# A fitted model's guesses (not first-principles results)

Calculations on ZrGa3Co2Pt2 [R3m] with ML-DFT (r2SCAN) yield an intrinsic resistivity at 300 K of 30 uOhm cm.
With ML-r2SCAN+rVV10, we obtain for Fm-3m La(100) on I-4 ZnGa2Se4(100), fit 2 (remark: this method failed a lab check) a work of separation of 2.3 J m⁻².
Calculations on ZnNiSn2Pb2F12 [P-31c] with ML-r2SCAN+U yield a CBM effective mass of 2.4 m₀.
Calculations on amorphous Ge50Y33Al17 oxide with ML-r2SCAN with HSE06's shift (remark: a learned potential made the glass; this method failed a lab check) yield an estimated Tauc gap of 4.9 eV.
With ML-DFT (r2SCAN), we obtain for NaTiO(PO4) [C2/c] a CBM effective mass of 2.5 m₀.
With ML-r2SCAN+rVV10 with HSE06 band edges, we obtain for Cmce P(010) on R-3 CrGeTe3(0001) a valence band offset ΔE_v (positive if lower in CrGeTe3) of 0.5 eV.
With ML-DFT (r2SCAN), we obtain for Ba2Mn2IrRuC2 [Ima2] an estimated bandgap of 0.0 eV.
With an ML model of a dielectric-dependent hybrid + spin-orbit coupling, we obtain for SrSnO3/KTaO3 on Ba0.5Sr0.5TiO3(001) (remark: this method failed a lab check) a valence band offset ΔE_v (positive if lower in KTaO3) of -0.4 eV.